Learned estimates of DFT results for possibly hypothetical materials (not simulated directly):

At the ML-r2SCAN shifted to the HSE06 gap level, BaSr2Nd2NiSb2O12 [C2] shows an optical birefringence (λ → ∞) of 0.0226.

According to ML-r2SCAN+rVV10 shifted to the HSE06 gap, ClO2TlZr [P21/m] has an optical birefringence (λ → ∞) of 0.082.

According to ML-r2SCAN+U shifted to the HSE06 gap, CrMn3O16P4 [P1] has an optical birefringence (λ → ∞) of 0.122.

According to ML-r2SCAN shifted to the HSE06 gap, LiCuPO4 [Fdd2] has an optical birefringence (λ → ∞) of 0.079.